Surrogate-model predictions

ML-HSE06 gives F on S's site next to Nb on Mo's site in 2H-MoS2 (space group P63/mmc) a binding energy of the neutral pair of 1.35 eV.
surrogate HSE06 gives In on Hf's site next to interstitial N in monoclinic HfO2 a pair binding energy at total charge +3 of 0.9 eV.
ML-estimated HSE06 predicts that a nickel interstitial beside molybdenum substituting for scandium in cubic Sc2O3 (space group Ia-3) has a binding energy (positive if they attract) (Fermi level at the conduction band's bottom) of 1.07 eV.
ML-estimated HSE06 predicts that Ga in place of one Si atom beside Ca at a Si site in alpha-quartz SiO2 (remark: shallow levels aren't counted) has a position of the 0/-1 level above the VBM of 2.31 eV.
ML-predicted HSE06 predicts that hafnium substituting for zirconium beside an As_O substitution in monoclinic ZrO2 (remark: shallow levels aren't counted) has a transition level above valence band (+7/+5) of 0.89 eV.
surrogate HSE06 predicts that a vacancy of Zr next to a vacancy of Zr in Hf0.5Zr0.5O2 in hafnia's polar orthorhombic form, with Hf and Zr in alternate (001) planes (remark: shallow levels aren't counted) has a 0/-1 thermodynamic level (from VBM) of 1.54 eV.
estimated HSE06 predicts that Cl on O's site next to P on Zn's site in wurtzite ZnO (remark: shallow levels aren't counted) has a +4/+2 ionization level above the VBM of 1.16 eV.
ML-HSE06 predicts that the B_C-Zr_C pair in 4H-SiC (space group P63mc) (remark: shallow levels aren't counted) has a +1/0 thermodynamic level (from VBM) of 1.27 eV.
ML-HSE06 predicts that N on P's site next to interstitial F in zinc-blende GaP (remark: shallow levels aren't counted) has a transition level above valence band (+1/-1) of 0.55 eV.
ML-predicted HSE06 gives Ca on La's site next to N on O's site in hexagonal La2O3 a stabilization energy of the pair in Ca_La(-1) + N_O(-1) → Ca_La–N_O(-2) of -0.25 eV.
surrogate HSE06 predicts that the Ga_As-Ta_Ga pair in zinc-blende GaAs (remark: shallow levels aren't counted) has a thermodynamic charge transition level (+1/0) from the valence band of 0.18 eV.
estimated HSE06 gives a nearest-neighbor pair of a Cu_i interstitial and a Zn_Ga substitution in β-Ga2O3 (space group C2/m) (remark: shallow levels aren't counted) a transition level below conduction band (+1/0) of 1.78 eV.